Output of a DFT surrogate for possibly hypothetical materials

[ML-r²SCAN] SnRh2La6 in C2/m, monoclinic: plasma frequency = 2.43 eV
[ML-r²SCAN] In4RhMg3 in I4/mmm, tetragonal: plasma frequency = 5.84 eV
[ML-r²SCAN] In3AuLa3 in C2/m, monoclinic: plasma frequency = 1.91 eV
[ML-r²SCAN] NiPtZn11 in C2/m: plasma frequency = 6.05 eV
[ML-r²SCAN] Al5Ni2MnTi2 in P4/mbm, tetragonal: plasma frequency = 2.40 eV
[ML-r2SCAN+rVV10] MgTm6Te2 in P-62m, hexagonal: plasma frequency = 2.14 eV
[ML-r²SCAN] Ni33Mn3Ca3Ge11 in R-3m, rhombohedral: plasma frequency = 2.23 eV
[ML-r2SCAN+rVV10] Zn2OTe in P-4m2, tetragonal: plasma frequency = 1.45 eV
[ML-r²SCAN] ZrPtZnIn in F-43m: plasma frequency = 5.12 eV
[ML-r2SCAN, from the Fermi surface] BaLa2CrN4 in Cmcm: mean plasma frequency = 1.32 eV
[ML-r²SCAN] Ca2Ir2Ge3 in C2/m: plasma frequency = 3.84 eV
[ML-r²SCAN] Y6TeSe2S3 in C2/m: plasma energy in r2SCAN = 2.92 eV
[ML-r²SCAN] Y2RhIr in Amm2: plasma frequency = 2.45 eV
[ML-r²SCAN] RhRuLa2B2N2 in P-4m2, tetragonal: plasma frequency = 4.09 eV
[ML-r²SCAN] Pt3InMn2HoGd in P4/m, tetragonal: plasma frequency = 2.73 eV
[ML-r²SCAN] Mg3TaCN in C2: plasma frequency = 3.12 eV
[ML-r²SCAN] Rh2Ni3Sc8 in C2/m, monoclinic: plasma frequency = 2.15 eV
[ML-r²SCAN] Fe3In3Si54As19 in P-1, triclinic: plasma frequency = 0.99 eV
[ML-r²SCAN] Bi4AlPd3Nb2 in P-4m2, tetragonal: plasma frequency = 3.03 eV
[ML-r²SCAN] Zn2PtLaGe in Imm2, orthorhombic: plasma frequency = 4.74 eV
[ML-r²SCAN] Zn4Co3 in P63/m, hexagonal: plasma frequency = 4.90 eV
[ML-r²SCAN] MnEr2Si3 in P63/mmc, hexagonal: plasma frequency = 2.23 eV
[ML-r²SCAN] Pt2Rh4Ti7B8 in Pm, monoclinic: plasma frequency = 2.56 eV
[ML-r²SCAN] Al5Fe5Y2 in Pmmm, orthorhombic: plasma frequency = 2.96 eV